Approximate values from a learned model for possibly hypothetical materials (not first-principles results)

With ML-HSEsol, we obtain for triclinic Na4ScIn3S8 (sodium scandium indium sulfide) (space group P-1) an electronic permittivity of 5.5.
With ML-r²SCAN+rVV10 with HSE06 band edges, we obtain for P42/nmc ZrO2(100) with an I4/mmm Pt2Si(101) overlayer, lattice match 2 (remark: this method failed a lab check) an electron barrier of 2.5 eV.